| formula | symmetry | functional | result |
|---|---|---|---|
| tetragonal NbP₂Y | P4/mmm, tetragonal | ML-DFT-r2SCAN | bulk modulus 122 GPa |
| orthorhombic ordered GeSe₀.₇₅S₀.₂₅ | Pmn2₁, orthorhombic | ML-DFT-r2SCAN | mean electron effective mass 0.33 m_e |